Estimated by a model fitted to DFT

When Be(0001) [P63/mmc] grown on Nb3Se4(11-20) [P63/m] is calculated with ML-estimated r²SCAN+rVV10, the W_sep is 0.8 J/m².
When an Ag(001) coating on Sb2O3(100) is calculated with ML-estimated r²SCAN+rVV10 (remark: this method failed a lab check: a work of adhesion's change between two substrates), the W_sep is 0.5 J/m².
When TiSb2(112) [I4/mcm] grown on HfIr3(100) [Pm-3m] is calculated with ML-estimated r²SCAN+rVV10, the W_sep is 4 J/m².
We ran ML-estimated r²SCAN+rVV10 on Au(111) on TiSi(110) (FeB structure) (remark: this method has passed no lab check, and failed one on pairs that react) and found that its W_sep is 2.5 J/m².
We ran ML-estimated r²SCAN+rVV10 on Hf5Si3(10-10) [P63/mcm] grown on Ti5Al2C3(0001) [R-3m] and found that its W_sep is 4.2 J/m².
When SmSI(0001) [R-3m] grown on SrZn2P2(10-11) [P-3m1] is calculated with ML-estimated r²SCAN+rVV10, the W_sep is 0.3 J/m².
We ran ML-estimated r²SCAN+rVV10 on InSbS3(001) [Pnma] grown on LaN(100) [Fm-3m] and found that its W_sep is 0.7 J/m².
When NdPt2(100) [Fd-3m] grown on InTe(100) [Fm-3m] is calculated with ML-estimated r²SCAN+rVV10, the W_sep is 1.8 J/m².
When CsO(010) [Immm] grown on HfSe2(0001) [P-3m1] is calculated with ML-estimated r²SCAN+rVV10, the W_sep is 0.4 J/m².
When Im-3m Cr(100) on Fm-3m NaI(100) is calculated with ML-estimated r²SCAN+rVV10 (remark: this method failed a lab check: work of separation), the W_sep is 0.4 J/m².
When I4/mcm Ni2B(101) on P21/m Bi2In4S9(100) is calculated with ML-estimated r²SCAN+rVV10 (remark: this method failed a lab check: work of separation), the W_sep is 1.3 J/m².
When CdSe(110) [F-43m] grown on SrMoO4(112) [I41/a] is calculated with ML-estimated r²SCAN+rVV10, the W_sep is 0.4 J/m².